Approximate values from a learned model for materials that may not exist (not simulated directly)

According to ML-r²SCAN+rVV10, antimony(0001) in contact with valentinite-structured antimony trioxide (100) (remark: this method failed a lab check) has a work of separation (WoS) of 0.19 J/m2.